K2Mg4SiAs2 [I4/mmm], (110) surface, from the bulk band edges / ML-HSE06 / ionization potential (IP) 2.99 eV
NaPbF3 [Pna21], F vacancy / ML-r2SCAN with HSE06 band edges (remark: further charges may be stable) / (+1/0) thermodynamic transition level above the valence band edge 3.97 eV